Machine-learning estimates, not calculations

Task: estimate the ML-predicted HSE06 result for interstitial Cu next to interstitial O in diamond cubic Si (Fd-3m).
Answer: binding energy (Fermi level at the conduction band minimum, isolated defects minus complex) 0.24 eV

Task: estimate the surrogate HSE06 result for an Al_C-W_Si pair in 4H-silicon carbide.
Answer: binding energy (neutral pair from neutral constituents, isolated defects minus complex) 2.12 eV

Task: estimate the ML-predicted HSE06 result for a Ta_Al-C_i pair in alpha-alumina (R-3c).
Answer: binding energy (Ta_Al⁺ + C_i²⁻ → (Ta_Al-C_i)⁻, isolated defects minus complex) 2.92 eV

Q: What does ML-HSE06 give for a Ca_Ge-Sr_Ge pair in α-quartz germanium dioxide (P3121)?
A: The binding energy (Fermi level in the middle of the gap, isolated defects minus complex) is 1.46 eV.

Task: estimate the surrogate HSE06 result for an In_Hf-O_i pair in monoclinic hafnium oxide (P21/c).
Answer: binding energy (In_Hf⁻ + O_i²⁺ → (In_Hf-O_i)⁺, isolated defects minus complex) 0.93 eV

Task: estimate the surrogate HSE06 result for a Ba_Si-O_i pair in low quartz (silica).
Answer: binding energy (Ba_Si⁺ + O_i⁺ → (Ba_Si-O_i)²⁺, isolated defects minus complex) 2.6 eV

Q: What does ML-HSE06 give for a Mn_Al-Si_N pair in aluminum nitride?
A: The binding energy (Mn_Al⁺ + Si_N²⁺ → (Mn_Al-Si_N)³⁺, isolated defects minus complex) is 1.91 eV.

Q: What does surrogate HSE06 give for a Be_i-H_i pair in gallium nitride?
A: The binding energy (neutral pair from neutral constituents, isolated defects minus complex) is 2.79 eV.

Q: What does ML-estimated HSE06 give for an Al_Zr-S_O pair in baddeleyite (zirconia)?
A: The binding energy (Al_Zr⁺ + S_O⁶⁺ → (Al_Zr-S_O)⁷⁺, isolated defects minus complex) is 3.16 eV.

Q: What does ML-estimated HSE06 give for a N_O-Mn_i pair in bixbyite indium oxide?
A: The binding energy (N_O²⁺ + Mn_i²⁺ → (N_O-Mn_i)⁴⁺, isolated defects minus complex) is 0 eV.

Task: estimate the ML-HSE06 result for a Hf_Zn-Re_Zn pair in IGZO (P2/m) (alloy with ordered site occupancy).
Answer: binding energy (Hf_Zn²⁺ + Re_Zn⁺ → (Hf_Zn-Re_Zn)³⁺, isolated defects minus complex) -0.36 eV